Values estimated by a neural network for real and hypothetical materials (not calculations)

Q: What does ML-r2SCAN+rVV10 give for rhombohedral CsK2InCl6 [No. 146] (remark: without LO-TO splitting)?
A: The highest zone-center phonon frequency is 268 cm-1.

Task: estimate the ML-r2SCAN+rVV10 with HSE06 band edges result for the zinc(0001)/matlockite-structured lanthanum oxybromide (001) interface.
Answer: electron barrier 1.5 eV

Q: What does ML-r2SCAN give for tetragonal Sr3CdON2 [No. 123]?
A: The mean electron effective mass is 0.8 m_e.

Task: estimate the ML-r2SCAN result for tetragonal CsGeP6Pd2Au2 [No. 121].
Answer: plasma frequency 2.7 eV

Task: estimate the ML-r2SCAN result for hexagonal Zr3SiC2(0001) [No. 194].
Answer: surface energy 2.3 J/m2

Q: What does ML-r2SCAN+rVV10 give for glassy 49.6Ga2O3–19.5B2O3–23TiO2–8Al2O3 (mol%) (remark: a learned potential made the glass)?
A: The Young's modulus is 99 GPa.

Task: estimate the ML-r2SCAN+rVV10 result for MgCl2 [P42/nmc].
Answer: estimated band gap 5.9 eV

Q: What does ML-r2SCAN give for TiPt3/Cd2SeTe(110)?
A: The interface energy is 1.0 J/m².